Estimated by a model fitted to DFT

According to ML-estimated r2SCAN+rVV10, Fm-3m Au(110) on P63/mcm Sc5Si3(10-10) has an interfacial work of separation of 3.6 J m-2. According to ML-estimated r2SCAN+rVV10, a ZrN (100) [Fm3̄m]/BaTe₃ (100) [P4̄2₁m] junction (remark: this method failed a lab check: work of separation) has an interfacial work of separation of 1.25 J m-2. According to ML-estimated r2SCAN+rVV10, a Rb₂S₃ (110) [Cmc2₁]/Ca₂ZnN₂ (110) [I4/mmm] junction has an interfacial work of separation of 0.38 J m-2. At the ML-estimated r2SCAN+rVV10 level, Ti-terminated Ti₅Si₃ (101̄1) covered by Ga (010) (remark: this method has passed no lab check, and failed one on pairs that react) shows an interfacial work of separation of 3.11 J m-2. According to ML-estimated r2SCAN+rVV10, I41/amd Mo2N(001) on I4/m Nb4N5(100) has an interfacial work of separation of 2.42 J m-2. According to ML-estimated r2SCAN+rVV10, a Pt (100) [Fm3̄m]/SrMg₂Sb₂ (0001) [P3̄m1] junction (remark: this method failed a lab check: work of separation) has an interfacial work of separation of 2.87 J m-2. At the ML-estimated r2SCAN+rVV10 level, Sc(0001) on SrO(110) (rock salt structure) (remark: this method failed a lab check: a work of adhesion's change between two substrates) shows an interfacial work of separation of 2.2 J m-2. At the ML-estimated r2SCAN+rVV10 level, a CaTi₂O₄ (010) [Cmcm]/TaNi₃ (100) [Pmmn] junction shows an interfacial work of separation of 2.65 J m-2. At the ML-estimated r2SCAN+rVV10 level, a CuAu (110) [P4/mmm]/HfTe₅ (010) [Cmcm] junction shows an interfacial work of separation of 0.8 J m-2. According to ML-estimated r2SCAN+rVV10, a CuS (0001) [P6₃/mmc]/CaSnO₃ (0001) [R3̄] junction (remark: this method failed a lab check: work of separation) has an interfacial work of separation of 0.9 J m-2. At the ML-estimated r2SCAN+rVV10 level, a LaPb₃ (111) [Pm3̄m]/Ti₂Se (010) [Pnnm] junction shows an interfacial work of separation of 1.91 J m-2. According to ML-estimated r2SCAN+rVV10, a TiAl₃ (101) [I4/mmm]/PbO (100) [Pbcm] junction (remark: this method failed a lab check: work of separation) has an interfacial work of separation of 0.83 J m-2. According to ML-estimated r2SCAN+rVV10, Co(0001) on WO3(010) (monoclinic tungsten trioxide structure) (remark: this method failed a lab check: a work of adhesion's change between two substrates) has an interfacial work of separation of 1 J m-2. According to ML-estimated r2SCAN+rVV10, a Nb (110) [Im3̄m]/TbMg (100) [Pm3̄m] junction has an interfacial work of separation of 2.89 J m-2. At the ML-estimated r2SCAN+rVV10 level, Ba(110) on NiSi(111) (MnP structure) (remark: this method has passed no lab check, and failed one on pairs that react) shows an interfacial work of separation of 2.11 J m-2. At the ML-estimated r2SCAN+rVV10 level, a BaTe₃ (100) [P4̄2₁m]/BaTiO₃ (110) [P4mm] junction shows an interfacial work of separation of 0.33 J m-2. At the ML-estimated r2SCAN+rVV10 level, a TaN (101̄0) [P6̄m2]/LiCoO₂ (101̄4) [R3̄m] junction (remark: this method failed a lab check: work of separation) shows an interfacial work of separation of 2.62 J m-2. According to ML-estimated r2SCAN+rVV10, a CoB (001) [Pnma]/Ba₂Nb₅O₉ (001) [P4/mmm] junction has an interfacial work of separation of 1.96 J m-2. At the ML-estimated r2SCAN+rVV10 level, a LaPb₃ (110) [Pm3̄m]/LaZn₅ (0001) [P6/mmm] junction shows an interfacial work of separation of 1.86 J m-2. According to ML-estimated r2SCAN+rVV10, a WSe₂ (0001) [P6₃/mmc]/Bi₂Se₃ (0001) [R3̄m] junction has an interfacial work of separation of 0.28 J m-2. According to ML-estimated r2SCAN+rVV10, a RhTe (101̄0) [P6₃/mmc]/Ti₅Al₂C₃ (0001) [R3̄m] junction has an interfacial work of separation of 3.39 J m-2. According to ML-estimated r2SCAN+rVV10, a NiSi₂ (110) [Fm3̄m]/SrZn₂P₂ (0001) [P3̄m1] junction (remark: this method failed a lab check: work of separation) has an interfacial work of separation of 0.86 J m-2. According to ML-estimated r2SCAN+rVV10, Cmcm YGe(001) on Fm-3m Co2MnGa(110) has an interfacial work of separation of 2.59 J m-2. At the ML-estimated r2SCAN+rVV10 level, P-3m1 La2O2S(01-11) on Amm2 BaTiO3(100) shows an interfacial work of separation of 1.62 J m-2.